formula, space group, system, functional, remark, result
monoclinic CaCuMn₂O₆, C2/m, "calcium vacancy diffusion, ion charge: 2, path: the easiest", ML-r2SCAN+U on a learned potential's paths, -, Em 1.84 eV
orthorhombic Na₂Si₂S₅, Cmcm, -, ML-HSE06, -, predicted energy gap 4.27 eV
rhombohedral NiHf(SO₄)₃, R3c, -, ML-r2SCAN+U, without LO-TO splitting, ω_max(Γ) 1360 cm⁻¹
(SiO₂)₀.₆₇₈(K₂O)₀.₁₄₉(GeO₂)₀.₁₇₂ glass, -, -, ML-r2SCAN+rVV10, a learned potential made the glass, Young's modulus E 43.1 GPa
cubic ThO₂ (thorium dioxide), Fd3̄m, -, ML-r2SCAN+U, without LO-TO splitting, ω_max(Γ) 489 cm⁻¹
tetragonal Zn₂Ni₄BiSb, P4/mmm, -, "ML-r2SCAN, quasi-harmonic to first order", -, mean linear thermal expansion coefficient at 300 K from r2SCAN 18.3 ppm/°C
(Al₂O₃)₀.₄₅₉(SiO₂)₀.₄₉₆(P₂O₅)₀.₀₄₅ glass, -, -, ML-r2SCAN, a learned potential made the glass, dielectric constant κ (static) 6.22
anti-bixbyite magnesium phosphide, -, -, ML-r2SCAN and r2SCAN+rVV10, -, total (electronic + ionic) dielectric constant 10.7